# ML estimates for materials that may not exist

Calculations on Ti4GaAlC2 (P-6m2, No. 187) with ML-DFT (r2SCAN) yield a cohesive energy of 5.9 eV/atom.
With ML-DFT (r2SCAN), we obtain for Co2HgPbO12 (C2, No. 5) a cohesive energy of 3.3 eV/atom.
Calculations on LiSr2IO6 (P21/c) with ML-DFT (r2SCAN) yield a cohesive energy of 4.4 eV/atom.
With ML-DFT (r2SCAN), we obtain for Mn4AlSnGe (Cm, No. 8) a cohesive energy of 3.5 eV/atom.
With ML-DFT (r2SCAN), we obtain for SrZn4Te5 (P3m1, No. 156) a cohesive energy of 2.7 eV/atom.
With ML-DFT (r2SCAN), we obtain for La8Sc3Al4SiS24 (P4/m, No. 83) a cohesive energy of 5.4 eV/atom.
Calculations on LuBAs2P4 (P-4m2) with ML-DFT (r2SCAN) yield a cohesive energy of 4.1 eV/atom.
With ML-DFT (r2SCAN), we obtain for HfTa2Ru3 (P4/mmm, No. 123) a cohesive energy of 7.4 eV/atom.
Calculations on Nb6IrZn2 (P2_1/c, No. 14) with ML-DFT (r2SCAN) yield a cohesive energy of 5.6 eV/atom.
Calculations on TiNbCo4C11 (P1) with ML-DFT (r2SCAN) yield a cohesive energy of 6.6 eV/atom.
Calculations on Nb2Ru3Tl (I-4m2) with ML-DFT (r2SCAN) yield a cohesive energy of 5.7 eV/atom.
With ML-DFT (r2SCAN), we obtain for Li2HgS2 (C2/m) a cohesive energy of 2.8 eV/atom.
Calculations on Hf2Ti7Be14Zn3Pd7 (R-3m, No. 166) with ML-DFT (r2SCAN) yield a cohesive energy of 4.4 eV/atom.
Calculations on VCo2Ge2 (I4/mmm, No. 139) with ML-DFT (r2SCAN) yield a cohesive energy of 4.4 eV/atom.
Calculations on Ba2UPbF12 (P1) with ML-DFT (r2SCAN) yield a cohesive energy of 5.1 eV/atom.
With ML-DFT (r2SCAN), we obtain for Sc3RuSi3 (Pnma, No. 62) a cohesive energy of 5.6 eV/atom.